Estimates, from a fitted model

Just to confirm, the room-temperature ML-estimated formation energy of SbSe2 is -0.28 eV/at..

The ML-estimated heat of formation of Ti2Ag2S5 is roughly -0.96 eV atom⁻¹.

ML-estimated heat of formation (rhombohedral Eu3Si2 (space group R-3)): -0.63 eV/atom

Working with Sc5In3? Remember its ML-estimated formation enthalpy is -0.59 eV/atom.